Estimated by a model fitted to DFT

3C-SiC, Cl_C-Be_Si by surrogate HSE06 => binding energy for Be_Si′′ + Cl_C• -> (Be_Si–Cl_C)′ (energy cost of separating the pair) 3.13 eV
α-quartz SiO2, Cu_i-V_Si by estimated HSE06 => binding energy for V_Si′′′ + Cu_i• -> (V_Si–Cu_i)′′ (energy cost of separating the pair) 5.61 eV
wurtzite AlN [P63mc], In on Al's site next to Mo on Al's site by surrogate HSE06 => binding energy for In_Al× + Mo_Al• -> (In_Al–Mo_Al)• (energy cost of separating the pair) 0 eV
monoclinic Ga2O3, K_i-Mo_Ga by ML-HSE06 => binding energy for Mo_Ga• + K_i• -> (Mo_Ga–K_i)•• (energy cost of separating the pair) -0.32 eV
2H-MoS2, Cr_i-O_S by ML-predicted HSE06 => binding energy for O_S× + Cr_i•• -> (O_S–Cr_i)•• (energy cost of separating the pair) 0.11 eV
hafnon (HfSiO4), Ni_Hf-Ga_Si by surrogate HSE06 => binding energy for Ga_Si′ + Ni_Hf′′′ -> (Ga_Si–Ni_Hf)′′′′ (energy cost of separating the pair) -0.82 eV
baddeleyite (ZrO2), Si_Zr-Ba_Zr by surrogate HSE06 => binding energy for neutral defects (energy cost of separating the pair) 1.8 eV
α-Al2O3 [R-3c], La on Al's site next to interstitial Li by estimated HSE06 => binding energy for La_Al•• + Li_i• -> (La_Al–Li_i)••• (energy cost of separating the pair) -0.27 eV
diamond-cubic Ge [Fd-3m], interstitial Li next to interstitial Na by ML-estimated HSE06 => binding energy for neutral defects (energy cost of separating the pair) 0.05 eV
wurtzite GaN [#186], Na_i-Be_Ga by ML-estimated HSE06 => binding energy for Fermi level at the valence band maximum (energy cost of separating the pair) 0.44 eV
wurtzite BeO [#186], Si_O-As_O by surrogate HSE06 => binding energy for neutral defects (energy cost of separating the pair) 2.9 eV
monoclinic HfO2 [P21/c], In on Hf's site next to interstitial O by estimated HSE06 => binding energy for In_Hf× + O_i•• -> (In_Hf–O_i)•• (energy cost of separating the pair) 0.7 eV
cubic GaAs, F_i-Ti_Ga by estimated HSE06 => binding energy for Fermi level at the conduction band minimum (energy cost of separating the pair) 0.29 eV
HfZrO4 [#7], Ti_Hf-Re_Hf, chemically ordered alloy by ML-estimated HSE06 => binding energy for neutral defects (energy cost of separating the pair) 0.26 eV
bixbyite In2O3, Zr_In-Se_O by ML-HSE06 => binding energy for Se_O•••••• + Zr_In• -> (Se_O–Zr_In)••••••• (energy cost of separating the pair) -1.62 eV
hexagonal boron nitride, defect pair of a N-on-B antisite defect and a Cu-on-B substitution by ML-predicted HSE06 => binding energy for Cu_B′ + N_B• -> (Cu_B–N_B)× (energy cost of separating the pair) 2.45 eV
wurtzite ZnO [P63mc], Ge on Zn's site next to interstitial C by ML-estimated HSE06 => binding energy for Ge_Zn•• + C_i•• -> (Ge_Zn–C_i)•••• (energy cost of separating the pair) -1.91 eV
C [Fd-3m], Sn on C's site next to Te on C's site by ML-HSE06 => binding energy for Sn_C× + Te_C• -> (Sn_C–Te_C)• (energy cost of separating the pair) -1.61 eV
diamond cubic Si [#227], pair made of the vanadium interstitial and the chlorine interstitial by ML-HSE06 => binding energy for Cl_i• + vanadium_i• -> (Cl_i–vanadium_i)•• (energy cost of separating the pair) 0.53 eV
tetragonal SnO, C_i-Zr_Sn by ML-predicted HSE06 => binding energy for neutral defects (energy cost of separating the pair) 0.4 eV
beta-Si3N4 [P63/m], As on Si's site next to Ge on Si's site by ML-HSE06 => binding energy for Fermi level in the middle of the gap (energy cost of separating the pair) 0 eV
cubic Y2O3 [Ia-3], Be on Y's site next to interstitial O by ML-predicted HSE06 => binding energy for Be_Y′ + O_i′′ -> (Be_Y–O_i)′′′ (energy cost of separating the pair) -0.31 eV